Estimates, from a fitted model

Actually the ML-estimated bandgap of CaZrTi4Cu3O14 is 1.70 electronvolts.

props['Au1 Br4 Cs1 (P2<sub>1</sub>/c, monoclinic)']['ML-estimated energy of formation'] = '-0.88 eV atom⁻¹'

Thanks — so Au1 Cl4 Li1 (P2<sub>1</sub>/c, monoclinic) has an ML-estimated band gap of 2.29 eV, right?

Similarly, the ML-estimated volume per atom of C<sub>1.94</sub>N<sub>0.06</sub>YRuO<sub>6</sub> is 11.4 Å³.

Parameter used for Cr2 Dy1 — ML-estimated formation enthalpy: 0.30 eV/atom

Assume the ML-estimated specific electrical resistance of O1 Rh2 V4 is 66 μΩ cm.

Summary
AlAgSeS
ML-estimated band gap: 2.32 eV

# room-temperature ML-estimated nanoindentation hardness for Kr2 Rh3 Si1 Yb1
value = '964 HV'